Surrogate-model predictions

{"compound": "P-31m Ta2N(10-10) on Pnma Ca2Ge(001)", "method": "surrogate r2SCAN+rVV10", "remark": "this method failed a lab check: work of separation", "ideal work of separation [J m-2]": 2.08}
{"compound": "InSe(0001) [P63/mmc] deposited on BeTe(110) [F-43m]", "method": "surrogate r2SCAN+rVV10", "ideal work of separation [J m-2]": 0.16}
{"compound": "I4/mmm ZrH2(101) on Pnma NiSi(111)", "method": "surrogate r2SCAN+rVV10", "ideal work of separation [J m-2]": 2.81}
{"compound": "Zr(0001) on top of wolframite-structured InTaO4(010)", "method": "surrogate r2SCAN+rVV10", "remark": "this method failed a lab check: a work of adhesion's change between two substrates", "ideal work of separation [J m-2]": 3.21}
{"compound": "KO(010) [Cmce] deposited on ZnO(10-10) [P63mc]", "method": "surrogate r2SCAN+rVV10", "ideal work of separation [J m-2]": 0.82}
{"compound": "TiAl3(001) [I4/mmm] deposited on SrZrO3(010) [Pnma]", "method": "surrogate r2SCAN+rVV10", "remark": "this method failed a lab check: work of separation", "ideal work of separation [J m-2]": 1.68}
{"compound": "VNi3(112) [I4/mmm] deposited on TaRu(110) [P4/mmm]", "method": "surrogate r2SCAN+rVV10", "ideal work of separation [J m-2]": 5.33}
{"compound": "V(110) [Im-3m] deposited on NiSi(011) [Pnma]", "method": "surrogate r2SCAN+rVV10", "ideal work of separation [J m-2]": 4.34}
{"compound": "Ta2Ni(110) [I4/mcm] deposited on Ru4Si3(010) [Pnma]", "method": "surrogate r2SCAN+rVV10", "ideal work of separation [J m-2]": 5.07}
{"compound": "NbIr3(111) [Pm-3m] deposited on SiS2(100) [Ibam]", "method": "surrogate r2SCAN+rVV10", "remark": "this method failed a lab check: work of separation", "ideal work of separation [J m-2]": 1.65}
{"compound": "MgCu2(100) [Fd-3m] deposited on NdBO3(101) [Pnma]", "method": "surrogate r2SCAN+rVV10", "remark": "this method failed a lab check: work of separation", "ideal work of separation [J m-2]": 1.22}
{"compound": "Al(111) on top of orthorhombic perovskite-structured YAlO3(100)", "method": "surrogate r2SCAN+rVV10", "remark": "this method failed a lab check: a work of adhesion's change between two substrates", "ideal work of separation [J m-2]": 1.15}
{"compound": "Ti2AlN(0001) [P63/mmc] deposited on HfRu(111) [Pm-3m]", "method": "surrogate r2SCAN+rVV10", "ideal work of separation [J m-2]": 4.9}
{"compound": "Ni2B(211) [I4/mcm] deposited on Co2B(101) [I4/mcm]", "method": "surrogate r2SCAN+rVV10", "ideal work of separation [J m-2]": 4.54}
{"compound": "P63/mmc TaS2(0001) on Im-3m Li(110)", "method": "surrogate r2SCAN+rVV10", "ideal work of separation [J m-2]": 2.6}
{"compound": "Pnnm OsAs2(101) on F-43m ZnTe(100)", "method": "surrogate r2SCAN+rVV10", "ideal work of separation [J m-2]": 1.18}
{"compound": "Ta2Si(112) [I4/mcm] deposited on Ta(110) [Im-3m]", "method": "surrogate r2SCAN+rVV10", "ideal work of separation [J m-2]": 4.69}
{"compound": "Co(0001) on top of Ta-terminated TaN(0001) (tungsten carbide type)", "method": "surrogate r2SCAN+rVV10", "remark": "this method has passed no lab check, and failed one on pairs that react", "ideal work of separation [J m-2]": 5.85}
{"compound": "Gd2BiO2(103) [I4/mmm] deposited on BaMg2P2(0001) [P-3m1]", "method": "surrogate r2SCAN+rVV10", "remark": "this method failed a lab check: work of separation", "ideal work of separation [J m-2]": 0.9}
{"compound": "Au(001) on top of Ti-terminated Mn5Si3-structured Ti5Si3(0001)", "method": "surrogate r2SCAN+rVV10", "remark": "this method has passed no lab check, and failed one on pairs that react", "ideal work of separation [J m-2]": 3.66}
{"compound": "W2B(211) [I4/mcm] deposited on Ga(111) [Cmce]", "method": "surrogate r2SCAN+rVV10", "ideal work of separation [J m-2]": 3.24}
{"compound": "P21/c As2Se3(010) on Pbca PdSe2(001)", "method": "surrogate r2SCAN+rVV10", "ideal work of separation [J m-2]": 0.33}
{"compound": "KBr(100) [Fm-3m] deposited on TlF3(010) [Pnma]", "method": "surrogate r2SCAN+rVV10", "ideal work of separation [J m-2]": 0.48}
{"compound": "Fm-3m Fe3Al(110) on Pm-3m YbPd(110)", "method": "surrogate r2SCAN+rVV10", "ideal work of separation [J m-2]": 2.44}